Estimated by a model fitted to DFT

α-quartz SiO2 in P3221, Ga on Si's site next to interstitial H; ML-estimated HSE06 (remark: shallow levels aren't counted); transition level ε(+/0) measured from the VBM 0.23 eV
hexagonal La2O3 in P-3m1, Hf on La's site next to Mo on La's site; ML-predicted HSE06 (remark: shallow levels aren't counted); transition level ε(−/2−) measured from the VBM 4.76 eV